Surrogate-model predictions

Os (0001)/PbTi3O7 (001) interface by ML-estimated r²SCAN+rVV10 (remark: this method failed a lab check: work of separation) => work of separation 1.67 J/m²
RbErS2 (10-14)/La2O2Te (103) interface by ML-estimated r²SCAN+rVV10 => work of separation 1.05 J/m²
V2B3 (010)/Nb2C (100) interface by ML-estimated r²SCAN+rVV10 => work of separation 4.82 J/m²
RbLuO2 (0001)/Li2Te (111) interface by ML-estimated r²SCAN+rVV10 => work of separation 0.19 J/m²
Ti3SiC2 (0001)/CaWO4 (001) interface by ML-estimated r²SCAN+rVV10 (remark: this method failed a lab check: work of separation) => work of separation 2.56 J/m²
FeRh (100)/ScAlN2 (100) [wurtzite (11-20)] interface by ML-estimated r²SCAN+rVV10 (remark: this method failed a lab check: work of separation) => work of separation 2.61 J/m²
Cd (0001) coating on CuAl2-structured Ni2B (112) by ML-estimated r²SCAN+rVV10 (remark: this method has passed no lab check, and failed one on pairs that react) => work of separation 2.47 J/m²
MnBi (10-10)/Nb2Se3 (10-1) interface by ML-estimated r²SCAN+rVV10 => work of separation 0.38 J/m²
P4/mmm MnPt(101) on C2/m TaSb2(20-1) by ML-estimated r²SCAN+rVV10 => work of separation 2.23 J/m²
Fe (110) coating on C40-structured TaSi2 (11−21) by ML-estimated r²SCAN+rVV10 (remark: this method has passed no lab check, and failed one on pairs that react) => work of separation 4.14 J/m²
I4/mcm TiSb2(112) on Fd-3m YIr2(111) by ML-estimated r²SCAN+rVV10 => work of separation 3.35 J/m²
Pb (100)/ZnGa2S4 (100) interface by ML-estimated r²SCAN+rVV10 (remark: this method failed a lab check: work of separation) => work of separation 0.43 J/m²
SrSn (001)/YNiBi (110) interface by ML-estimated r²SCAN+rVV10 (remark: this method failed a lab check: work of separation) => work of separation 1.33 J/m²
Ce(001) on BaO(110) (rock salt structure) by ML-estimated r²SCAN+rVV10 (remark: this method failed a lab check: a work of adhesion's change between two substrates) => work of separation 1.6 J/m²
Ir4Si5 (100)/V2O5 (001) interface by ML-estimated r²SCAN+rVV10 (remark: this method failed a lab check: work of separation) => work of separation 1.76 J/m²
Cr (110) coating on zircon-structured ScPO4 (100) by ML-estimated r²SCAN+rVV10 (remark: this method failed a lab check: a work of adhesion's change between two substrates) => work of separation 0.94 J/m²